Machine-learning estimates, not calculations

| Formula | Symmetry | System | Theory | Remark | Result |
|---|---|---|---|---|---|
| β-gallium(III) oxide | - | pair made of oxygen-site nitrogen and oxygen-site selenium | ML-estimated HSE06 | - | binding energy Eb ((N_O–Se_O) (q = -1) from N_O (q = -1) + Se_O (q = 0), positive means attraction) 0.06 eV |
| 4H-silicon carbide | P6₃mc | pair made of silicon-site vanadium and a silicon self-interstitial | ML-predicted HSE06 | - | binding energy Eb ((vanadium_Si–Siᵢ) (q = +3) from vanadium_Si (q = +1) + Siᵢ (q = +2), positive means attraction) 0.58 eV |
| sapphire (aluminum oxide) | - | pair made of aluminum-site calcium and aluminum-site lithium | ML-estimated HSE06 | shallow levels aren't counted | charge-state transition level (+/0) referenced to the VBM 0.72 eV |
| m-hafnia | - | pair made of oxygen-site carbon and hafnium-site tungsten | ML-estimated HSE06 | shallow levels aren't counted | charge-state transition level (8+/6+) referenced to the VBM 1.33 eV |
| α-quartz silicon dioxide | P3₂21 | pair made of oxygen-site phosphorus and a sodium interstitial | ML-predicted HSE06 | shallow levels aren't counted | charge-state transition level (0/2-) referenced to the VBM 7.35 eV |
| wurtzite gallium(III) nitride | P6₃mc | pair made of a fluorine interstitial and a lithium interstitial | estimated HSE06 | - | binding energy Eb (neutral defects, positive means attraction) 3.43 eV |
| trigonal lanthana | P3̄m1 | interstitial cadmium diffusion, hexagonal, q = +2 | surrogate HSE06 | - | migration barrier 0.74 eV |
| zincblende aluminum arsenide | F4̄3m | pair made of aluminum-site beryllium and a sodium interstitial | ML-estimated HSE06 | - | binding energy Eb (Fermi energy at the valence band edge, positive means attraction) 0.51 eV |
| w-aluminum nitride | - | pair made of a cobalt interstitial and a sodium interstitial | estimated HSE06 | - | binding energy Eb (Fermi energy at the valence band edge, positive means attraction) -1.08 eV |
| bixbyite indium(III) oxide | Ia3̄ | pair made of indium-site gallium and a nitrogen interstitial | surrogate HSE06 | shallow levels aren't counted | charge-state transition level (+/0) referenced to the VBM 2.12 eV |
| 2H-molybdenum disulphide | - | pair made of sulfur-site gallium and a hydrogen interstitial | estimated HSE06 | - | binding energy Eb ((Ga_S–Hᵢ) (q = +1) from Ga_S (q = 0) + Hᵢ (q = +1), positive means attraction) 0.58 eV |
| monoclinic IGZO | P2/m | pair made of zinc-site arsenic and a hydrogen interstitial, long-range-ordered alloy | ML-predicted HSE06 | - | binding energy Eb ((As_Zn–Hᵢ) (q = +4) from As_Zn (q = +3) + Hᵢ (q = +1), positive means attraction) -0.88 eV |